Machine-learning estimates for possibly hypothetical materials (not calculations)

Ba3 Ga1 Gd1 S6 in R-3c, at 300 K
functional: ML-r2SCAN+rVV10
median mean free path of heat carriers: 31.5 nm

Co1 N3 Nd2 in C2/c, at 300 K
functional: ML-DFT (r2SCAN)
median mean free path of heat carriers: 27.6 nm

Na2CaCl4 in Pbam, at 300 K
functional: ML-r2SCAN+U
median mean free path of heat carriers: 4.5 nm

Mn4 Se12 Si3 Zn2 in P2/m, at 300 K
functional: ML-DFT (r2SCAN)
median mean free path of heat carriers: 28.1 nm